These calculated values have been blurred a little, so none is exact.

For reference, the approximate r²SCAN+rVV10 with HSE06 band edges conduction band offset (top layer relative to the bottom layer) for a ZrNBr/HfS₃ van der Waals heterostructure is 0.12 eV.
In approximate HSE06, the metastable (5+/4+) defect level below the bottom of the conduction band associated with a C dopant on an O site in ferroelectric orthorhombic hafnium oxide (remark: the host may rearrange around C_O(+4)) is about 4.3 eV.
Turning to Ga-vacancy-assisted migration of Ga-site Si in zinc-blende gallium antimonide (q=-2), the approximate HSE06 highest transition-state energy among solute hops amounts to about 1.92 eV.
Entry for a B dopant on a Si site paired with an Y dopant on a Hf site in hafnon (hafnium silicate): approximate HSE06 binding energy of the complex (B_{Si}• + Y_{Hf}′ ⇌ (B_{Si}-Y_{Hf})×, isolated defects minus complex) = 1.12 eV.
Q: What is the approximate HSE06 (5+/2+) defect level above the top of the valence band for a C dopant on an O site paired with a Ti dopant on an In site in bixbyite indium oxide (Ia3̄) (remark: the host may rearrange around C_O–Ti_In(+5); C_O–Ti_In(+5) may not be converged)? A: 2.3 eV.
At the approximate HSE06 + spin-orbit coupling level, the conduction band offset (second layer relative to the first layer) for Ge₀.₄₀₆₂₅Si₀.₅₉₃₇₅/Ge₀.₆₂₅Si₀.₃₇₅, coherently strained to (001)-oriented Si₀.₇₅Ge₀.₂₅ is 0.0 eV.
Note that the approximate r²SCAN (+/0) defect level above the top of the valence band for Sc on Si's site next to Sc on Si's site in 4H-SiC (P63mc) (remark: at or just beyond a band edge in HSE06) is about -0.17 eV.
In this work, the site energy when replacing gallium in the second atomic layer of GaAs, with the main interface site taken as zero for boron sitting on aluminum or gallium sites where the AlAs layer meets the underlying GaAs(001) (2D concentration of 1.56×10¹⁴ atoms per cm²) at the approximate HSE06 level is about 0.03 eV.
For a system consisting of an In dopant on a Hf site paired with a Sr dopant on a Hf site in m-hafnium oxide (remark: the host may rearrange around In_Hf–Sr_Hf(0); the host may rearrange around In_Hf–Sr_Hf(-1)), the approximate HSE06 (0/−) defect level above the top of the valence band is 0.19 eV.
Within approximate HSE06, the binding energy of the complex (neutral defects, isolated defects minus complex) for a H interstitial defect paired with a H interstitial defect in wurtzite aluminum nitride comes to about 2.74 eV.
For Ta₃Re deposited on Al₂O₃ (remark: a learned potential made the glass), the unrelaxed work of separation at the approximate r²SCAN level of theory is 2.71 J m⁻².
Property: ΔE_seg (GaAs bulk → interface); system: germanium sitting on aluminum or gallium sites where the Al₀.₅Ga₀.₅As layer meets the underlying GaAs(001) (2D concentration of 1.56×10¹⁴ atoms per cm²); approximate r²SCAN value: 0.0 eV.
For a F dopant on an O site paired with a Hf dopant on a La site in A-type lanthanum oxide, the (2+/+) defect level above the top of the valence band at the approximate r²SCAN level of theory is about 4.44 eV.
Approximate HSE06 + spin-orbit coupling | the In-doped a-Ti₀.₅₀(Si,Ge)0.50/Si₀.₅Ge₀.₅ contact (sample 7, dopant on Ge site 3 in plane 1, with 2 Ge and 2 Si neighbors) | segregation energy E_seg from the bulk | -1.47 eV
Note on In0.125Al0.1875Ga0.6875N/GaN on GaN(0001) (remark: this method failed a lab check: barrier for holes): valence band offset (first layer relative to the second layer) with approximate HSE06 + spin-orbit coupling is 0.13 eV.
Approximate r²SCAN+rVV10 | cubic GaN (110) covered by ZnAs₂ (010) | interface separation energy | about 0.29 J m⁻²
For a system consisting of YC2 on CdS(10-10) (remark: this method failed its lab check), the approximate r²SCAN with HSE06 band edges p-SBH is 2.1 eV.
System: monoclinic HfZrO₄ (001) [ferroelectric hafnia (100)] on top of Ca₂Si (001); functional: approximate r²SCAN+rVV10 with HSE06 band edges; conduction band offset (film relative to the substrate): -0.4 eV.
